{"formula": "cubic FeNi3(100)/cubic ruthenium aluminide (100)", "xc": "ML-r2SCAN+rVV10", "remark": "this method failed a lab check", "work of separation [J/m²]": 5.47}
{"formula": "Zr8N5", "sg": "P-4m2", "case": "neutral vacant N site, N-rich limit", "xc": "ML-r2SCAN", "defect formation energy [eV]": 3.48}
{"formula": "SrO2", "sg": "P42/mnm", "case": "O migration by the interstitial mechanism, charge: 2, path: the easiest", "xc": "ML-HSE06 on a learned potential's paths", "migration barrier [eV]": 0.92}
{"formula": "niobium(110) on a lithium phosphate (110) substrate", "xc": "ML-r2SCAN+rVV10", "remark": "this method failed a lab check", "work of separation [J/m²]": 0.67}